Surrogate-model predictions.

Task: estimate the ML-r²SCAN result for orthorhombic Rh2SnTa5Tm4Y10 (Pbam, #55).
Answer: ε″ (interband, 0.5 eV) 72

Task: estimate the ML-r²SCAN result for Li2Ni4Au3 (C2/m).
Answer: DFT+SOC formation energy -0.11 eV atom⁻¹